# Surrogate-model predictions for known or invented materials (not calculations)

an ML model of a dielectric-dependent hybrid+SOC predicts that LaSc0.75Lu0.25O3/Ca0.5Pb0.5Sn0.25Ti0.75O3 on Ba0.5Pb0.5TiO3(001) (remark: this method failed a lab check) has a hole barrier from the first layer into the second of -0.8 eV. an ML model of a dielectric-dependent hybrid+SOC gives KTaO3/LaAl0.5Sc0.5O3 on PrScO3(001) (remark: this method failed a lab check) a hole barrier from the first layer into the second of 0.0 eV. an ML model of a dielectric-dependent hybrid+SOC gives the Sr0.5Ba0.5TiO3/Ca0.5Ba0.5HfO3 heterojunction, pseudomorphic on K0.5Ag0.5TaO3(001) (remark: this method failed a lab check) a hole barrier from the first layer into the second of 0.8 eV. an ML model of a dielectric-dependent hybrid+SOC predicts that the BiInO3/PbHf0.5Zr0.5O3 heterojunction, pseudomorphic on Ba0.5Sr0.5ZrO3(001) (remark: this method failed a lab check) has a hole barrier from the first layer into the second of -0.1 eV.